Approximate values from a learned model for real and hypothetical materials.

compound; theory; minimum interfacial distance [angstrom]
F-43m InSb(100) on Cmcm CaPtO3(001); ML-r²SCAN+rVV10; 2.04
Zr (0001) covered by Ir2P (110); ML-r²SCAN+rVV10; 2.55
TaO2 (100) covered by Mo3Te4 (10-11); ML-r²SCAN+rVV10; 2.29
Pm-3m FeCo(110) on Fm-3m RbCl(100); ML-r²SCAN+rVV10; 2.60
ScSi (010) covered by CoGa (110); ML-r²SCAN+rVV10; 2.38
cubic ZnS (100) covered by Na2S5 (110); ML-r²SCAN+rVV10; 2.34
Si (110) covered by NaO (0001), fit 2; ML-r²SCAN+rVV10; 1.59
ScTaO4 (110) covered by YInO3 (11-20); ML-r²SCAN+rVV10; 1.99
I-42d AgInSe2(110) on I-42d CuAlTe2(110); ML-r²SCAN+rVV10; 2.37
Mo2N (001) covered by LiAlSi (100); ML-r²SCAN+rVV10; 1.98
YTaO4 (11-1) covered by RuAl (100); ML-r²SCAN+rVV10; 1.96
Pm-3m FeCo(110) on P63mc GaN(11-20); ML-r²SCAN+rVV10; 1.98
ZrSiS (001) covered by NaBr (110); ML-r²SCAN+rVV10; 2.97
K3AuO (110) covered by Au (111); ML-r²SCAN+rVV10; 3.16
TiO2 (112) (I41/amd) covered by FeCo (110); ML-r²SCAN+rVV10; 1.92
MgS (100) covered by cubic ZnS (110); ML-r²SCAN+rVV10; 2.51
MnO2 (100) covered by TiN (100); ML-r²SCAN+rVV10; 1.85
hexagonal Si3N4 (10-10) covered by TiSe2 (0001), fit 3; ML-r²SCAN+rVV10; 2.20
FeP2 (010) covered by Na (111); ML-r²SCAN+rVV10; 2.73
Tm (0001) covered by Bi2O3 (010); ML-r²SCAN+rVV10; 2.11
hexagonal MoS2 (0001) covered by ZnSb (010); ML-r²SCAN+rVV10; 3.07
P-3m1 ZrS2(0001) on P-4m2 InGaAs2(001) [zincblende (100)]; ML-r²SCAN+rVV10; 2.66
trigonal SiO2 (01-11) covered by MoB2 (10-14); ML-r²SCAN+rVV10; 1.46
trigonal SiO2 (10-11) covered by Sr3BiN (110), fit 2; ML-r²SCAN+rVV10; 1.80
tetragonal HfO2 (100) covered by IrSi (101); ML-r²SCAN+rVV10; 1.70
Si (111) covered by AlGaN2 (010) [wurtzite (10-10)]; ML-r²SCAN+rVV10; 1.80
TlBiTe2 (10-11) covered by MgPdF6 (11-20); ML-r²SCAN+rVV10; 2.20
Cmcm ZrGe2(010) on C2/m Al2O3(100); ML-r²SCAN+rVV10; 2.40
Fm-3m Ca(110) on Pnma Ca2GeO4(010), fit 2; ML-r²SCAN+rVV10; 2.19
PtS (110) covered by KBr (110); ML-r²SCAN+rVV10; 2.63
Mg2Si (110) covered by Ca (111), fit 3; ML-r²SCAN+rVV10; 2.96
Au (100) covered by BaTe (100); ML-r²SCAN+rVV10; 2.83